Learned estimates of DFT results for possibly hypothetical materials

- amorphous Si0.6La0.26B0.11Ge0.03O0.558N0.838: ML-r2SCAN+rVV10 (remark: a learned potential made the glass) Young's modulus E 116 GPa